Estimates, from a fitted model

For each compound: ML-estimated c-axis lattice constant [nm]; ML-estimated CTE [10⁻⁶/K]; ML-estimated Young's modulus [GPa]; ML-estimated atomic volume [Å³]
Hf6Pd3.64Sb3.36 [R-3m] 1.06 9.0 150 19.90
Pd9I2O8F16 [R-3] 1.22 17.7 46 13.71
GdV6Si6 [No. 191] 0.74 9.1 270 14.40
SrPdSeF [No. 129] 0.88 17.5 80 18.86
HfOGe [I4/mmm] 0.97 9.4 240 14.20
Co2.36Sc0.64SbO6 [No. 146] 1.46 9.9 190 10.90
As5Nd3Zr [No. 193] 0.67 12.4 120 22.6
Zr2Si3Ni [P6/mmm] 0.67 9.2 250 15.68
CsCrS2O8 [No. 147] 1.13 17.5 55 14.70
Ba2Pb2EuCu3O8 [No. 123] 1.33 13.8 120 15.10
YbH3C0.6P0.4N3 [P63/m] 0.62 14.7 73 10.14
BaNa2Ca4F4 [No. 130] 1.35 28.4 40 24.1
Sr2MnO2Cu1.45Pd0.05S2 [I4/mmm] 1.92 14.5 100 16.21
DyCuSbO [No. 129] 0.98 14.8 80 17.76
HfGa3Au [No. 107] 1.18 13.3 120 17.45
Sr2Mn2CuAs2Se2 [No. 139] 1.73 15.9 75 22.3
Rb3In0.4Cr1.6Br9 [No. 194] 1.41 33.9 19 31.6
CeFe2Pt2 [No. 139] 0.90 11.6 120 17.33
SmSiNO2 [No. 193] 0.78 6.7 170 13.69
Ba2Bi [No. 139] 1.91 20.4 38 43.3
Tm2RuAl4P2 [No. 139] 1.67 11.2 150 17.81
BaPd2Sb2 [No. 139] 1.18 18.5 75 24.1
Mg3BH3Cl3O3 [No. 176] 0.71 20.4 57 13.16
HfNi4P2 [No. 136] 0.347 11.7 230 12.22
ZrPtGeAs [No. 129] 1.06 10.1 160 17.47
Rb3PrGa6O12 [No. 155] 1.21 11.1 80 15.95
Rb2RuF6 [No. 164] 0.53 26.9 34 16.49
RbSmSeS [No. 166] 2.58 15.6 62 29.8
YBi2S4F [No. 123] 1.33 15.7 73 22.0
hexagonal elpasolite Cs2NaGaF6 1.39 30.3 45 17.29
Be5In4Bi5 [No. 104] 0.85 15.3 59 23.3
Al2Au7 [No. 189] 0.52 17.3 67 16.32